# Approximate values from a learned model for possibly hypothetical materials (not simulated directly)

Formula; Symmetry; Theory; Remark; Estimated band gap [eV]
RaSmCdPSe2; Cmcm, No. 63; ML-DFT-HSE06; 4f levels left out; 1.64